* amorphous Ti$_{22.7}$P$_{6.3}$Al$_4$O$_{67.1}$: ML-r2SCAN+rVV10 (remark: a learned potential made the glass) mass per unit volume 3.43 g/cm³
* P-4m2 CdZnTe2(112) [zincblende (110)] on R-3c LaAlO3(11-20): ML-r2SCAN+rVV10 (remark: this method failed a lab check) W$_{sep}$ 0.61 J/m²